Estimates for ideal, clean interfaces

I4/mmm MoSi2(101) on Cmcm LaRh(010) was studied in ML-r²SCAN+rVV10, where its work of separation equals 2.84 J/m². Within ML-r²SCAN+rVV10, Fm-3m HfB12(110) on R3m GeTe(11-20) (remark: this method failed a lab check: work of separation) is found to have a work of separation of 1.72 J/m². Within ML-r²SCAN+rVV10, Pm-3m HoRh(110) on I4/mcm W5Si3(100) is found to have a work of separation of 2.92 J/m². hexagonal lutetium (10-11) with a cubic cobalt monosilicide (110) overlayer was studied in ML-r²SCAN+rVV10, where its work of separation equals 3.85 J/m². Within ML-r²SCAN+rVV10, I4/mcm CoSn2(100) on P213 CoSi(111) is found to have a work of separation of 2.59 J/m². P4/mmm TiAlN2(110) [rock salt (100)] on P213 PtAl(110) was studied in ML-r²SCAN+rVV10, where its work of separation equals 1.94 J/m². cubic indium antimonide (110) with a tetragonal zinc tin arsenide (110) overlayer was studied in ML-r²SCAN+rVV10, where its work of separation equals 0.71 J/m². Cmcm InVO4(010) on P-3m1 HfSe2(0001) was studied in ML-r²SCAN+rVV10, where its work of separation equals 0.24 J/m². Within ML-r²SCAN+rVV10, titanium disilicide (010) (Cmcm) with a tetragonal indium (001) overlayer is found to have a work of separation of 1.9 J/m². P63/mmc Tl(10-11) on P21/m Nb2Se3(10-1) was studied in ML-r²SCAN+rVV10, where its work of separation equals 0.65 J/m². R-3m PtCoO2(0001) on P63mc MgTe(11-20) was studied in ML-r²SCAN+rVV10 (remark: this method failed a lab check: work of separation), where its work of separation equals 2.59 J/m². P213 CoSi(110) on Fm-3m Mg2Ge(110) was studied in ML-r²SCAN+rVV10 (remark: this method failed a lab check: work of separation), where its work of separation equals 2.16 J/m². cubic barium magnesium tungstate (100) with a tetragonal Ga2AsP (100) [zincblende (110)] overlayer was studied in ML-r²SCAN+rVV10, where its work of separation equals 0.92 J/m². Within ML-r²SCAN+rVV10, Fm-3m LiH(100) on Fm-3m BaSe(100) is found to have a work of separation of 0.34 J/m². Within ML-r²SCAN+rVV10, orthorhombic Pt2Ge3 (100) with a hexagonal nickel arsenide (10-11) overlayer is found to have a work of separation of 2.3 J/m². Within ML-r²SCAN+rVV10, tetragonal barium ditelluride (101) with a cubic lead titanate (100) overlayer is found to have a work of separation of 0.7 J/m². monoclinic ditellurium pentoxide (001) with a hexagonal beryllium oxide (0001)A overlayer was studied in ML-r²SCAN+rVV10, where its work of separation equals 2 J/m². cubic vanadium (110) with a cubic LuMg (100) overlayer was studied in ML-r²SCAN+rVV10, where its work of separation equals 3.18 J/m². Fm-3m SrS(100) on I4/mmm Sr4As2O(001) was studied in ML-r²SCAN+rVV10, where its work of separation equals 0.5 J/m². Within ML-r²SCAN+rVV10, hexagonal nickel nitride (0001) with a hexagonal SrPd5 (0001) overlayer is found to have a work of separation of 3.89 J/m². Within ML-r²SCAN+rVV10, tetragonal Cr5B3 (101) with a cubic dirhodium phosphide (100) overlayer is found to have a work of separation of 5.45 J/m². Within ML-r²SCAN+rVV10, Pnnm Pd2B(010) on R-3m NaScO2(0001) (remark: this method failed a lab check: work of separation) is found to have a work of separation of 0.63 J/m². Within ML-r²SCAN+rVV10, tetragonal cadmium tin phosphide (110) with a cubic rhodium silicide (110) overlayer (remark: this method failed a lab check: work of separation) is found to have a work of separation of 1.56 J/m². Within ML-r²SCAN+rVV10, hexagonal YGa2 (0001) with a tetragonal Ta2Ni (110) overlayer is found to have a work of separation of 3.76 J/m².